Estimated by a model fitted to DFT

surrogate r2SCAN+rVV10 predicts that Pmmn Cu3Al(100) on R-3 CaSnF6(01-12) (remark: this method failed a lab check: work of separation) has a work of separation per unit area of 0.54 J/m2.
surrogate r2SCAN+rVV10 gives B2 TbMg (100) grown on cubic Fe3O4 (100) a work of separation per unit area of 3.72 J/m2.
surrogate r2SCAN+rVV10 predicts that Fm-3m Au(110) on Fd-3m SrPd2(111) has a work of separation per unit area of 2.38 J/m2.
surrogate r2SCAN+rVV10 gives cubic CdS (100) grown on hexagonal LaSeF (10-10) a work of separation per unit area of 0.8 J/m2.
surrogate r2SCAN+rVV10 gives tetragonal MnGa (001) grown on cubic GaAs (100) (remark: this method failed a lab check: work of separation) a work of separation per unit area of 2.56 J/m2.
surrogate r2SCAN+rVV10 predicts that monoclinic Al2O3 (100) grown on tetragonal NdOBr (001) has a work of separation per unit area of 0.28 J/m2.
surrogate r2SCAN+rVV10 gives monoclinic Ni3Sn4 (001) grown on hexagonal AlB2 (10-12) a work of separation per unit area of 2.21 J/m2.
surrogate r2SCAN+rVV10 gives Pnnm CuSe2(101) on F-43m InAs(100) (remark: this method failed a lab check: work of separation) a work of separation per unit area of 1.13 J/m2.